Values estimated by a neural network for possibly hypothetical materials (not calculations).

We ran ML-r2SCAN on Al2NiNb6 (space group P-62m) and found that its plasma energy ħω_p is 3.34 eV.